Neural-network predictions for materials that may not exist (not simulated directly):

a-Zn–W–Si–O (23.1 at.% Zn, 9.5 at.% W, 5.3 at.% Si and 62.1 at.% O) / ML-r²SCAN (remark: a learned potential made the glass) / static dielectric constant: 10.9
amorphous Sn81Ga12Si7 oxide / ML-r²SCAN (remark: a learned potential made the glass) / static dielectric constant: 13.7
a-Zr–Si–Hf–O (27 at.% Zr, 3.7 at.% Si, 2.7 at.% Hf and 66.7 at.% O) / ML-r²SCAN (remark: a learned potential made the glass) / static dielectric constant: 21.0
a-Hf–Sc–O–N (30.9 at.% Hf, 3.8 at.% Sc, 60.7 at.% O and 4.6 at.% N) / ML-r²SCAN (remark: a learned potential made the glass) / static dielectric constant: 20.2
a-GaPTeS (atomic ratio Ga:P:Te:S = 33:34:20:13) / ML-r²SCAN (remark: a learned potential made the glass) / static dielectric constant: 15.0
a-Zn–Si–O–N (31.4 at.% Zn, 16.2 at.% Si, 29.9 at.% O and 22.6 at.% N) / ML-r²SCAN (remark: a learned potential made the glass) / static dielectric constant: 10.9
a-GeAsSbTe (atomic ratio Ge:As:Sb:Te = 44:9:4:43) / ML-r²SCAN (remark: a learned potential made the glass) / static dielectric constant: 30.3
amorphous Si62Zr38 oxynitride with 31% N / ML-r²SCAN (remark: a learned potential made the glass) / static dielectric constant: 11.4
amorphous Rb42Si36P22 oxide / ML-r²SCAN (remark: a learned potential made the glass) / static dielectric constant: 6.37
amorphous Ge22S64Se14 / ML-r²SCAN (remark: a learned potential made the glass) / static dielectric constant: 5.65
amorphous B51La49 oxide / ML-r²SCAN (remark: a learned potential made the glass) / static dielectric constant: 14.9
a-Hf–Sn–Mg–O (19.1 at.% Hf, 11.5 at.% Sn, 4.2 at.% Mg and 65.3 at.% O) / ML-r²SCAN (remark: a learned potential made the glass) / static dielectric constant: 16.6